Cu<sub>5</sub>Bi<sub>3</sub>Sb<sub>2</sub>Te<sub>10</sub> in Pnma
functional: ML-r2SCAN
average electron effective mass: 0.37 m_e

CrCd2In3Ga6Fe3Se20 in Pc
functional: ML-r2SCAN
average electron effective mass: 6.2 m_e

gadolinium oxyorthosilicate in Cmc2<sub>1</sub>
functional: ML-r2SCAN
average electron effective mass: 6.3 m_e

CsAs<sub>4</sub>O<sub>6</sub>Br in P6/mmm
functional: ML-r²SCAN+rVV10
average electron effective mass: 0.61 m_e

AgBS<sub>2</sub>O<sub>8</sub> in P4/ncc
functional: ML-r2SCAN
average electron effective mass: 0.63 m_e

C<sub>5</sub>H<sub>4</sub>N<sub>4</sub>S in Ibam
functional: ML-r²SCAN+rVV10
average electron effective mass: 4.3 m_e

CaMg<sub>5</sub>Ta<sub>2</sub>O<sub>2</sub>N<sub>6</sub> in Pc
functional: ML-r2SCAN
average electron effective mass: 0.70 m_e

Ta<sub>2</sub>V<sub>3</sub>P<sub>3</sub>O<sub>20</sub> in P2<sub>1</sub>2<sub>1</sub>2<sub>1</sub>
functional: ML-r²SCAN+U
average electron effective mass: 7.0 m_e

C<sub>3</sub>H<sub>7</sub>ClN<sub>6</sub> in C2/m
functional: ML-r²SCAN+rVV10
average electron effective mass: 4.6 m_e

ZnPtUO<sub>6</sub> in P-31c
functional: ML-r2SCAN
average electron effective mass: 14.4 m_e

Cu2MnGe2S6 in C2/c
functional: ML-r²SCAN+rVV10
average electron effective mass: 0.64 m_e

KNaWO<sub>4</sub> in P1
functional: ML-r2SCAN
average electron effective mass: 0.95 m_e

TmInN<sub>2</sub> in R-3m
functional: ML-r²SCAN+rVV10
average electron effective mass: 0.262 m_e

BaLi<sub>2</sub>Pd<sub>2</sub>F<sub>10</sub> in Pma2
functional: ML-r2SCAN
average electron effective mass: 6.7 m_e

Ca<sub>4</sub>As<sub>2</sub>S in P2<sub>1</sub>
functional: ML-r2SCAN
average electron effective mass: 0.67 m_e

GaOBr<sub>7</sub> in P1
functional: ML-r²SCAN+U+rVV10
average electron effective mass: 3.8 m_e

Ni<sub>2</sub>Sc<sub>2</sub>O<sub>5</sub> in P2<sub>1</sub>/c
functional: ML-r²SCAN+U
average electron effective mass: 5.3 m_e

Ag<sub>5</sub>Au<sub>3</sub>S<sub>4</sub> in P1
functional: ML-r2SCAN
average electron effective mass: 0.41 m_e

RaCu<sub>2</sub>O<sub>2</sub> in I4<sub>1</sub>/amd
functional: ML-r2SCAN
average electron effective mass: 0.46 m_e

Mo3WSe4S5 in Pc
functional: ML-r²SCAN+rVV10
average electron effective mass: 0.69 m_e

Sr2SeF2 in P-3m1
functional: ML-r2SCAN
average electron effective mass: 0.51 m_e

Sr3Y(CN2)2F5 in Cm
functional: ML-r2SCAN
average electron effective mass: 1.11 m_e

C<sub>6</sub>H<sub>2</sub>O<sub>2</sub>F<sub>4</sub> in P2<sub>1</sub>/c
functional: ML-r²SCAN+rVV10
average electron effective mass: 3.6 m_e

N<sub>12</sub>H<sub>19</sub>Cl<sub>3</sub>O<sub>3</sub>Ge<sub>2</sub> in P-1
functional: ML-r²SCAN+rVV10
average electron effective mass: 0.71 m_e

BaSrBiCrO6 in P42/nnm
functional: ML-r2SCAN
average electron effective mass: 0.63 m_e

C<sub>7</sub>H<sub>6</sub>K<sub>3</sub>N<sub>3</sub>O<sub>4</sub>PbS<sub>3</sub> in P2<sub>1</sub>/m
functional: ML-r²SCAN+rVV10
average electron effective mass: 2.64 m_e

MgV<sub>2</sub>O<sub>3</sub> in I4/mmm
functional: ML-r²SCAN+U
average electron effective mass: 0.45 m_e

In<sub>3</sub>SnI<sub>5</sub> in I4/m
functional: ML-r²SCAN+rVV10
average electron effective mass: 0.44 m_e

rubidium lithium lanthanum phosphide RbLi2LaP2 in No. 164
functional: ML-r2SCAN
average electron effective mass: 0.73 m_e

manganese(III) carbonate in P1
functional: ML-r²SCAN+U
average electron effective mass: 3.8 m_e

Ce<sub>2</sub>YNp<sub>3</sub>In<sub>6</sub>Se<sub>12</sub> in R3m
functional: ML-r2SCAN
average electron effective mass: 5.9 m_e

MgCd<sub>2</sub>S<sub>3</sub> in Cmc2<sub>1</sub>
functional: ML-r2SCAN
average electron effective mass: 0.223 m_e